# Surrogate-model predictions for real and hypothetical materials (not calculations)

At the ML-r2SCAN meta-GGA level, strontium in contact with amorphous hafnium silicate, interfacial oxygen 2 nm⁻² (remark: a learned potential made the glass; this method failed a lab check) shows an EWF of 3.7 eV.

At the ML-TASK level, triclinic TiIn6Co2Se4S9 (P-1) shows a predicted band-gap energy of 0.8 eV.